Calculated results with some random noise added

polar orthorhombic HfO2 (space group Pca21), complex of fluorine in place of one oxygen atom and yttrium at a hafnium site
functional: approximate HSE06
energy gain upon F_O(+1) + Y_Hf(-1) → F_O–Y_Hf(0): 0.69 eV